This document contains no calculations or measurements, only machine-learned estimates of what each named method would give. Some random noise has been added.

Note on zabuyelite-type Li$_2$CO$_3$ (001) covered first with an amount of Mn equivalent to 0.87 ML and then with Ir (001) (remark: this method failed a lab check: a work of adhesion's change between two substrates): work of adhesion (energy per area to part the interface into relaxed surfaces, leaving the impurity where the energy is lower) with ML-estimated r²SCAN+rVV10 is 1.4 J/m².
ML-estimated r²SCAN+rVV10 relaxed adhesion energy (work per area to split the interface, minimized over which surface keeps the impurity) for Ba (110) in contact with rock salt-type TiC (110) across an interface containing N at 1.9 atoms per nm² (remark: this method has passed no lab check, and failed one on pairs that react): 1.98 J/m².
For the relaxed film-substrate work of separation of Au (001) on rhombohedral MoB2-type MoB$_2$ (10-14) with 2.9e14 P atoms per square centimetre trapped beneath the film (remark: not checked against measurements), ML-estimated DFT (r2SCAN) yields 1.50 J/m².
System: Co (0001) deposited over Zr impurities at 9.3e14 cm⁻² on TiO$_2$ (101) (rutile type) (remark: not checked against measurements); functional: ML-estimated DFT (r2SCAN); work of separation: 2.7 J/m².
Estimated interfacial work of separation for the Cr (110)/MnP-type NiGe (210) interface after the addition of a sheet density of 1.1e15 H atoms per cm² (remark: this method has passed no lab check, and failed one on pairs that react) (ML-estimated r²SCAN+rVV10): 1.9 J/m².
With ML-estimated DFT (r2SCAN), the relaxed work of separation (cost per unit area of detaching the film, with the impurity on the more favourable face) for an interface holding 7.0 atoms of Al per square nanometre between Sn (100) and δ-MoN-type MoN (0001) (remark: not checked against measurements) is about 1.4 J/m².
When Zn (0001) in contact with B-ended CuAl2-type W$_2$B (001) across an interface containing an amount of C equivalent to 0.60 ML (remark: this method has passed no lab check, and failed one on pairs that react) is treated with ML-estimated r²SCAN+rVV10, the relaxed work of separation is 1.4 J/m².
The entry for a film of AgMg (110) on orthorhombic perovskite-type LaScO$_3$ (100) with 5.5 atoms/nm² of H at the interface (remark: this method failed a lab check: a work of adhesion's change between two substrates) records the ML-estimated r²SCAN+rVV10 relaxed interfacial work of separation as 1.27 J/m².
ML-estimated r²SCAN+rVV10 predicts the impurity-modified work of separation for the W (110)/X1 oxyorthosilicate-type La$_2$SiO$_5$ (-101) junction incorporating 1/2 ML of N (remark: this method failed a lab check: a work of adhesion's change between two substrates) to be 1.2 J/m².
